Machine-learning estimates, not calculations

Calculations on Ge on Zr moving with a neighbouring V_Zr with charge -4 in ZrO2 (P42/nmc) (tetragonal) with ML-estimated r2SCAN yield an activation energy for migration of 2.88 eV.
With ML-HSE06, we obtain for La on Hf's site next to interstitial K in monoclinic HfO2 (P21/c) a binding energy with the Fermi level at the conduction band's bottom of 0.14 eV.
Calculations on interstitial K beside a Ba atom occupying a Ga site in zinc-blende GaP (F-43m) with surrogate HSE06 (remark: shallow levels aren't counted) yield a transition level for +1/0 relative to the VBM of 0.22 eV.
Calculations on substitutional In on the N sublattice diffusing with a N vacancy in rock-salt ZrN with surrogate r2SCAN yield an energy barrier for diffusion (excluding formation) of 4.53 eV.
With ML-HSE06, we obtain for the Li_Zr-Si_Hf complex in Hf0.5Zr0.5O2 in hafnia's polar orthorhombic form, with Hf and Zr in alternate (001) planes (remark: shallow levels aren't counted) a transition level above valence band (+1/0) of 0.9 eV.
Calculations on an extra, interstitial nitrogen atom beside a carbon atom at an interstitial site in bixbyite Y2O3 with ML-estimated HSE06 yield a complex binding energy, C_i(-2) + N_i(-1) → C_i–N_i(-3) of 0.52 eV.
Calculations on the S_As-Co_i complex in zinc-blende AlAs (F-43m) with ML-estimated HSE06 yield a binding energy (positive if they attract) (S_As(+1) + Co_i(0) → S_As–Co_i(+1)) of 0.1 eV.
With surrogate HSE06, we obtain for a Sc atom occupying a Si site next to Sr substituting for Hf in HfSiO4 (I41/amd) a binding energy of the pair in charge state -2 of -0.01 eV.
With ML-predicted HSE06, we obtain for Al interstitial carrying total charge +3 in Si (diamond-cubic) a long-range migration barrier of 1.06 eV.
Calculations on a single Na atom replacing In and the F_i defect on neighbouring sites in In0.5Ga0.5As, with In and Ga in alternate (001) planes (the real alloy is mostly random) with ML-HSE06 yield a complex binding energy for total charge -1 of 1.1 eV.
With ML-predicted r2SCAN, we obtain for Cu(Ga) diffusing via V(Ga) in charge state -5 in GaAs (zinc-blende) a rate-limiting migration barrier of 1.87 eV.
With estimated HSE06, we obtain for the first-neighbour pair formed by Cl at a site normally held by O and interstitial O in bixbyite In2O3 (Ia-3) a binding energy (positive if they attract) (Cl_O(+1) + O_i(-2) → Cl_O–O_i(-1)) of 1.32 eV.
With ML-predicted r2SCAN, we obtain for Hf in interstitial configuration in charge state 0 in zinc-blende ZnTe a kinetic barrier to long-range diffusion of 1.38 eV.
With ML-predicted HSE06, we obtain for a manganese atom at an interstitial site beside carbon on the nitrogen site in w-AlN a binding energy (positive if they attract) (C_N(-1) + Mn_i(0) → C_N–Mn_i(-1)) of 0.4 eV.
Calculations on a complex of the C-on-O substitution and the Li-on-Al substitution at nearest-neighbour separation in α-Al2O3 with estimated HSE06 yield a binding energy of the +2 complex of 4.55 eV.
Calculations on the 1NN complex of Zr occupying one Zn site with one Ni atom in an interstitial position in wurtzite ZnO (P63mc) with surrogate HSE06 yield a binding energy when E_F lies at the valence band's top of -1.88 eV.
With surrogate HSE06, we obtain for the nearest-neighbour configuration of Cu at an interstitial site and the C_i defect in C (Fd-3m) a binding energy (positive if they attract) (C_i(0) + Cu_i(0) → C_i–Cu_i(0)) of 3.78 eV.
Calculations on W at a Zn site beside I in place of one Se atom in zinc-blende ZnSe with ML-HSE06 yield a binding energy when E_F lies at the valence band's top of -0.83 eV.
With surrogate HSE06, we obtain for the nearest-neighbour configuration of one S atom in place of a host N atom and substitutional F on the N site in wurtzite GaN (P63mc) an energy released by the reaction F_N(0) + S_N(+1) → F_N–S_N(+1) of 0.69 eV.
Calculations on interstitial Li next to interstitial O in α-quartz SiO2 with surrogate HSE06 (remark: shallow levels aren't counted) yield a transition level above valence band (+1/0) of 2.7 eV.
With surrogate HSE06, we obtain for a complex of Zr substituting for Be and substitutional Cu on the Be site at nearest-neighbour separation in bromellite (BeO) a pair binding energy at total charge -1 of 0.85 eV.
Calculations on the C_B-F_i complex in c-BN with ML-predicted HSE06 yield a binding energy (Fermi level at the conduction band's bottom) of 0.52 eV.
Calculations on Mn on C moving with a neighbouring V_C carrying total charge +1 in SiC (F-43m) (3C) with ML-HSE06 yield a migration barrier of 5.74 eV.
Calculations on the nearest-neighbour pair of one As atom in place of a host O atom and the Cl interstitial in β-Ga2O3 (C2/m) with ML-HSE06 yield a charge-conserving binding energy for As_O(+3) + Cl_i(+1) → As_O–Cl_i(+4) of -0.04 eV.